Surrogate-model predictions for possibly hypothetical materials.

According to ML-r²SCAN+rVV10, Mg2Zn3TeS4 (space group P-1) has a hole density of states mass of 1.7 m_e. At the ML-r²SCAN+rVV10 level, Ba2S3 (space group I41md) shows a hole density of states mass of 3.0 m_e. At the ML-r²SCAN+rVV10 level, Ca3Po2I2 (space group C2/m) shows a hole density of states mass of 1.1 m_e. According to ML-r²SCAN, PaInGeO6 (space group P-31c) has a hole density of states mass of 8 m_e. At the ML-r²SCAN+rVV10 level, AgSrTeI (space group R-3m) shows a hole density of states mass of 3.5 m_e. According to ML-r²SCAN+rVV10, Au36Br19Cl19O2 (space group R3m) has a hole density of states mass of 5 m_e. According to ML-r²SCAN+U, CaNi2Zr(PO4)3 (space group Imma) has a hole density of states mass of 7 m_e. At the ML-r²SCAN level, AgBaSbF7 (space group Cmce) shows a hole density of states mass of 9 m_e. At the ML-r²SCAN+rVV10 level, In6Sr3Te4O8 (space group Pccm) shows a hole density of states mass of 2.3 m_e. According to ML-r²SCAN, Hg3ZnLa8Se16 (space group C2) has a hole density of states mass of 2.0 m_e. According to ML-r²SCAN, TlNO3 (space group Pnma) has a hole density of states mass of 7 m_e. According to ML-r²SCAN+rVV10, KCa7In5Sb10 (space group C2/c) has a hole density of states mass of 0.6 m_e. At the ML-r²SCAN+rVV10 level, K3LaY2Se6 (space group C2/m) shows a hole density of states mass of 1.6 m_e. According to ML-r²SCAN+rVV10, Bi5BSe6S3 (space group Cc) has a hole density of states mass of 1.6 m_e. At the ML-r²SCAN level, NdLiS2 (space group C2) shows a hole density of states mass of 1.8 m_e. According to ML-r²SCAN, GdCXe2N2Cl5 (space group C2/c) has a hole density of states mass of 5 m_e.